Estimates from a network trained on simulations for materials that may not exist (not first-principles results).

With ML-DFT (r2SCAN), we obtain for Nb12ZnBiAs2 (P-6m2) a cohesive energy with spin-orbit coupling of 5.49 eV/atom.

With ML-r²SCAN shifted to the HSE06 gap, we obtain for orthorhombic TeO$_3$ (Pnma) a refractive index at 589 nm (along c) of 2.14.

With ML-r²SCAN+rVV10 shifted to the HSE06 gap, we obtain for Na2YGaBr6 (R3) a refractive index at 589 nm (along c) of 1.93.

Calculations on hexagonal NdLiSi (P6$_3$/mmc) with ML-DFT (r2SCAN) yield an elastic constant (C33) of 107 GPa.

Calculations on triclinic Rb$_2$ZnSn$_2$Te$_4$S$_2$ (P$\bar{1}$) with ML-r²SCAN+rVV10 and r²SCAN yield a strongest infrared line's intensity of 392 km/mol.

With ML-DFT (r2SCAN), we obtain for tetragonal Sc$_3$In$_2$B$_5$Rh$_{11}$ (P4$_2$/mmc) a states at Fermi level of 0.263 per eV per atom.

Calculations on WMo3Se4S4 (P3m1) with ML-r²SCAN+rVV10 and r²SCAN yield a size of hydrostatic d of 0.13 pC/N.

Calculations on La3Al2InO9 (P-3m1) with ML-r²SCAN+U yield a hole mass (in the ab plane) of 1.51 m_e.